Surrogate-model predictions

- zinc-blende InP (F-43m), Fe on In's site next to O on P's site: surrogate HSE06 E_bind (energy released on pairing) for neutral pair from neutral constituents 1.25 eV
- α-Al₂O₃, C at the O position adjacent to a Be interstitial defect (C_O–Beᵢ): ML-estimated HSE06 E_bind (energy released on pairing) for C_O (q = 0) + Beᵢ (q = +2) → (C_O–Beᵢ) (q = +2) 0.91 eV
- ordered Hf₀.₅Zr₀.₅O₂ (Pc), Ga at the Hf position adjacent to Ge at the Zr position (Ga_Hf–Ge_Zr), alloy with ordered site occupancy: estimated HSE06 (remark: shallow levels aren't counted) (+/0) level relative to the valence band maximum 0.74 eV
- InGaZnO₄ (P2/m), Se at the O position adjacent to Sn at the Ga position (Se_O–Sn_Ga), alloy with ordered site occupancy: ML-predicted HSE06 (remark: shallow levels aren't counted) (2+/+) level relative to the valence band maximum 0.43 eV